Estimated by a model fitted to DFT

Calculations on a RhTe(10-10)/BaZrO3(100) junction with ML-estimated r²SCAN+rVV10 (remark: this method failed a lab check: work of separation) yield a work of separation of 0.4 J/m². With ML-estimated r²SCAN+rVV10, we obtain for a BaNbO3(100)/HfIr3(100) junction a work of separation of 4 J/m². With ML-estimated r²SCAN+rVV10, we obtain for a HfGe2(010)/CaMoO4(101) junction (remark: this method failed a lab check: work of separation) a work of separation of 0.9 J/m². Calculations on a NbBO4(110)/Ge(100) junction with ML-estimated r²SCAN+rVV10 yield a work of separation of 0.8 J/m². With ML-estimated r²SCAN+rVV10, we obtain for Pm-3m VIr3(110) on Pn-3m SiC2N4(110) (remark: this method failed a lab check: work of separation) a work of separation of 1 J/m². Calculations on a PdS(110)/YPtSb(110) junction with ML-estimated r²SCAN+rVV10 yield a work of separation of 1.8 J/m². Calculations on an Al2Ge2O7(11-1)/InBO3(10-14) junction with ML-estimated r²SCAN+rVV10 yield a work of separation of 0.7 J/m². With ML-estimated r²SCAN+rVV10, we obtain for I4/mcm Cr5B3(001) on I-4 Cu2ZnSnS4(100) (remark: this method failed a lab check: work of separation) a work of separation of 3.2 J/m². With ML-estimated r²SCAN+rVV10, we obtain for Fd-3m SrPd2(100) on C2/m CuAl(001) a work of separation of 3.1 J/m². Calculations on a β-Co(110)/YB12(110) junction with ML-estimated r²SCAN+rVV10 yield a work of separation of 4.7 J/m². Calculations on Cmcm DyCl3(010) on I-42d ZnSnAs2(110) with ML-estimated r²SCAN+rVV10 yield a work of separation of 0.3 J/m². With ML-estimated r²SCAN+rVV10, we obtain for a hexagonal YSi2(11-20)/hexagonal CdS(0001)B junction (remark: this method failed a lab check: work of separation) a work of separation of 1.2 J/m². Calculations on a hexagonal ZnS(10-10) [4H polytype]/Y3TaO7(110) junction with ML-estimated r²SCAN+rVV10 yield a work of separation of 1.1 J/m². With ML-estimated r²SCAN+rVV10, we obtain for an AlPO4(0001)/Sr4P2O(101) junction a work of separation of 2.2 J/m². With ML-estimated r²SCAN+rVV10, we obtain for Pm-3m RuAl(100) on P-3m1 Nd2O2Se(0001) (remark: this method failed a lab check: work of separation) a work of separation of 2.3 J/m². With ML-estimated r²SCAN+rVV10, we obtain for a BiTi8O7(010)/LaOF(100) junction (remark: this method failed a lab check: work of separation) a work of separation of 1.1 J/m². With ML-estimated r²SCAN+rVV10, we obtain for Im-3m Mo(111) on Im-3m Li(111) a work of separation of 2.4 J/m². Calculations on an Ag2F(10-10)/LiH(100) junction with ML-estimated r²SCAN+rVV10 (remark: this method failed a lab check: work of separation) yield a work of separation of 1.4 J/m². Calculations on Fd-3m HfMo2(110) on Pm-3m Sr3SnO(110) with ML-estimated r²SCAN+rVV10 yield a work of separation of 1.9 J/m². With ML-estimated r²SCAN+rVV10, we obtain for a TaAs(103)/HfB2(10-11) junction a work of separation of 2.5 J/m². Calculations on Pm-3m ThRh3(100) on Pmmn RuB2(110) with ML-estimated r²SCAN+rVV10 yield a work of separation of 4.7 J/m². With ML-estimated r²SCAN+rVV10, we obtain for a TiRu(111)/Hf5Si3(0001) junction a work of separation of 5.4 J/m². With ML-estimated r²SCAN+rVV10, we obtain for a CdCl2(0001)/Rb2Se(111) junction a work of separation of 0.2 J/m². With ML-estimated r²SCAN+rVV10, we obtain for an Ag(100)/ScTe(10-11) junction a work of separation of 1.6 J/m². Calculations on a TiRu(100)/ScPt3(111) junction with ML-estimated r²SCAN+rVV10 yield a work of separation of 4.5 J/m². With ML-estimated r²SCAN+rVV10, we obtain for an Ag2SeO4(001)/SrCO3(001) junction a work of separation of 0.7 J/m². With ML-estimated r²SCAN+rVV10, we obtain for Al(111) in contact with Ta-terminated ε-TaN-structured TaN(0001) (remark: this method has passed no lab check, and failed one on pairs that react) a work of separation of 4.5 J/m². With ML-estimated r²SCAN+rVV10, we obtain for a LiC(112)/La2O2S(01-11) junction a work of separation of 0.8 J/m². With ML-estimated r²SCAN+rVV10, we obtain for a ZrTe2(0001)/DyH2(111) junction a work of separation of 1 J/m². With ML-estimated r²SCAN+rVV10, we obtain for Cu(001) in contact with Ta-terminated Ta2B(001) (remark: this method has passed no lab check, and failed one on pairs that react) a work of separation of 4.3 J/m². Calculations on a ZrB2(11-20)/NbB(111) junction with ML-estimated r²SCAN+rVV10 yield a work of separation of 4.8 J/m². Calculations on an YB6(111)/PbS(100) junction with ML-estimated r²SCAN+rVV10 (remark: this method failed a lab check: work of separation) yield a work of separation of 0.8 J/m².